Surrogate-model predictions

a hexagonal AuSn(101̄0)/face-centered cubic Pd(111) stack was studied in estimated r2SCAN+rVV10, where its interfacial work of separation equals 2.78 J/m².